Surrogate-model predictions

- zinc-blende InP, Nb in interstitial configuration [+5]: surrogate r2SCAN kinetic barrier to long-range diffusion 2.57 eV
- HfO2 (P21/c), phosphorus hopping via vacancies, monoclinic, on O's site, paired with a vacancy of O, charge +1: ML-estimated r2SCAN activation energy for migration 2.55 eV
- Al2O3, interstitial Co atom with charge 0, corundum: ML-HSE06 migration energy 1.7 eV
- SiC (F-43m), Mo(Si) diffusing via V(Si) [-1], 3C: surrogate HSE06 migration enthalpy 4.4 eV